La₁₂ScAs₂₄Pd₁₇Au (space group Pmm2) by ML-r²SCAN → lowest plasma frequency 1.14 eV
MgAg₄Al (space group C2/m) by ML-r²SCAN → lowest plasma frequency 7.39 eV
Ti₄InGe₇ (space group I4̄m2) by ML-r²SCAN → lowest plasma frequency 1.42 eV
BaSc₂IrC₄ (space group C2/m) by ML-r²SCAN → lowest plasma frequency 1.52 eV